Estimates from a network trained on simulations for real and hypothetical materials:

Mg(10-10)/single-layer PtTe2 contact / ML-r2SCAN+rVV10 with HSE06 band edges (remark: this method failed a lab check) / Schottky barrier height for electrons 0.81 eV
Ru(10-11)/single-layer Bi2Te3 contact / ML-r2SCAN+rVV10 with HSE06 band edges (remark: this method failed a lab check) / Schottky barrier height for electrons -0.60 eV
Cd(10-10)/single-layer ZrNCl contact / ML-r2SCAN+rVV10 with HSE06 band edges (remark: this method failed a lab check) / Schottky barrier height for electrons 0.16 eV
monolayer PtTe2 on Cd(10-10) / ML-r2SCAN+rVV10 with HSE06 band edges (remark: this method failed a lab check) / Schottky barrier height for electrons 0.66 eV